Machine-learning estimates, not calculations

ML-predicted r²SCAN+rVV10 predicts that a film of orthorhombic BiGaO₃(100) on monoclinic ScTaO₄(010) has a work of separation W_sep of 1.51 J/m^2.

ML-predicted r²SCAN+rVV10 predicts that a film of tetragonal Ni₂B(110) on hexagonal Be(0001) has a work of separation W_sep of 4.43 J/m^2.

ML-predicted r²SCAN+rVV10 predicts that a film of cubic Al(110) on cubic ZrRu(110) has a work of separation W_sep of 3.21 J/m^2.

ML-predicted r²SCAN+rVV10 predicts that a film of cubic V₃Si(110) on cubic InP(110) (remark: this method failed a lab check: work of separation) has a work of separation W_sep of 3.41 J/m^2.

ML-predicted r²SCAN+rVV10 gives Fm-3m ErSb(100) on P-3m1 Sb2Te(0001) a work of separation W_sep of 0.53 J/m^2.

ML-predicted r²SCAN+rVV10 predicts that a film of rhombohedral Ti₈C₅(011̄2) on cubic Mo(100) has a work of separation W_sep of 5.74 J/m^2.

ML-predicted r²SCAN+rVV10 predicts that a film of hexagonal WC(101̄0) on tetragonal Cs₂HgO₂(001) (remark: this method failed a lab check: work of separation) has a work of separation W_sep of 0.58 J/m^2.

ML-predicted r²SCAN+rVV10 gives I4/mcm CoSn2(100) on P-3m1 PtSe2(0001) a work of separation W_sep of 0.59 J/m^2.

ML-predicted r²SCAN+rVV10 gives a film of rhombohedral PtCoO₂(112̄0) on cubic ZrN(100) a work of separation W_sep of 2.87 J/m^2.

ML-predicted r²SCAN+rVV10 predicts that Au(001)/LaOCl(001) (matlockite type) (remark: this method failed a lab check: a work of adhesion's change between two substrates) has a work of separation W_sep of 0.47 J/m^2.

ML-predicted r²SCAN+rVV10 gives a film of tetragonal Zr₅Te₄(110) on orthorhombic Mo₂C(111) a work of separation W_sep of 2.28 J/m^2.

ML-predicted r²SCAN+rVV10 gives Fm-3m Ir2P(110) on P213 PdGa(110) a work of separation W_sep of 3.17 J/m^2.

ML-predicted r²SCAN+rVV10 gives a film of tetragonal IrO₂(101) on hexagonal C(0001) a work of separation W_sep of 0.4 J/m^2.

ML-predicted r²SCAN+rVV10 predicts that a film of cubic Na₂Te(110) on tetragonal NaMgAs(001) has a work of separation W_sep of 0.32 J/m^2.

ML-predicted r²SCAN+rVV10 predicts that a film of TiSi₂(111) [Fddd] on orthorhombic NiB(010) has a work of separation W_sep of 2.33 J/m^2.

ML-predicted r²SCAN+rVV10 gives a film of orthorhombic IrGe(011) on trigonal PdTe₂(0001) a work of separation W_sep of 1.23 J/m^2.

ML-predicted r²SCAN+rVV10 predicts that Mg(0001) on KTaO3(110) (cubic perovskite structure) (remark: this method failed a lab check: a work of adhesion's change between two substrates) has a work of separation W_sep of 0.96 J/m^2.

ML-predicted r²SCAN+rVV10 gives a film of cubic Co₂FeAl(110) on hexagonal WN(101̄0) a work of separation W_sep of 2.52 J/m^2.

ML-predicted r²SCAN+rVV10 gives P63/mmc Zr2InN(0001) on Fm-3m ZrN(100) a work of separation W_sep of 2.39 J/m^2.

ML-predicted r²SCAN+rVV10 gives a film of cubic Li₃Sb(111) on tetragonal Ga₂Te₅(100) a work of separation W_sep of 0.54 J/m^2.

ML-predicted r²SCAN+rVV10 predicts that a film of tetragonal Mo₂N(100) on cubic SrHg(110) has a work of separation W_sep of 1.86 J/m^2.

ML-predicted r²SCAN+rVV10 gives Pa-3 PdSb2(110) on Fm-3m CoSi2(111) a work of separation W_sep of 1.92 J/m^2.

ML-predicted r²SCAN+rVV10 predicts that a film of tetragonal V₅Si₃(110) on orthorhombic InI(001) (remark: this method failed a lab check: work of separation) has a work of separation W_sep of 1.62 J/m^2.

ML-predicted r²SCAN+rVV10 gives Pm-3m ScPt(111) on P63/mmc Ti3AlC2(0001) a work of separation W_sep of 3.62 J/m^2.

ML-predicted r²SCAN+rVV10 predicts that a film of cubic Fe(110) on hexagonal TiSe(101̄0) has a work of separation W_sep of 2.84 J/m^2.

ML-predicted r²SCAN+rVV10 predicts that a film of trigonal Ta₂N(0001) on hexagonal Pt₂B(101̄0) has a work of separation W_sep of 5.59 J/m^2.

ML-predicted r²SCAN+rVV10 gives a film of cubic NdCd(110) on orthorhombic SrRuO₃(100) a work of separation W_sep of 3.56 J/m^2.

ML-predicted r²SCAN+rVV10 gives NiAl(110)/MgCO₃(101̄4) (calcite type) (remark: this method failed a lab check: a work of adhesion's change between two substrates) a work of separation W_sep of 0.48 J/m^2.

ML-predicted r²SCAN+rVV10 gives a film of rhombohedral Ni₃S₂(101̄1) on tetragonal BaTiO₃(100) (remark: this method failed a lab check: work of separation) a work of separation W_sep of 1.25 J/m^2.

ML-predicted r²SCAN+rVV10 predicts that a film of orthorhombic RuB₂(001) on tetragonal Ba₂ZrO₄(001) (remark: this method failed a lab check: work of separation) has a work of separation W_sep of 1.31 J/m^2.

ML-predicted r²SCAN+rVV10 predicts that a film of hexagonal Ti(101̄0) on hexagonal MgB₂(101̄0) has a work of separation W_sep of 5.91 J/m^2.

ML-predicted r²SCAN+rVV10 predicts that AgMg(110)/Ta₂Si(101) (CuAl2 type) (remark: this method has passed no lab check, and failed one on pairs that react) has a work of separation W_sep of 2.35 J/m^2.